Calculated results with some random noise added

* diamond cubic Si, S–N defect pair (S_Si–Nᵢ): approximate hybrid DFT (HSE06) (remark: at or just beyond a band edge in HSE06) transition level below conduction band (0/-1) 0.11 eV
* monoclinic ZrO₂ in P2₁/c, Ge–vacancy defect pair (Ge_Zr–V_O): approximate hybrid DFT (HSE06) transition level below conduction band (-1/-2) 0.42 eV
* wurtzite GaN in P63mc, Mn on Ga's site next to interstitial Li: approximate hybrid DFT (HSE06) transition level below conduction band (+2/+1) 2.61 eV
* cubic Y₂O₃, Hf–Hf defect pair (Hf_Y–Hf_Y): approximate hybrid DFT (HSE06) (remark: at or just beyond a band edge in HSE06) transition level below conduction band (-1/-2) -0.19 eV
* alpha-quartz GeO2 in P3121, F on O's site next to a vacancy of O: approximate hybrid DFT (HSE06) transition level below conduction band (+1/-1) 1.32 eV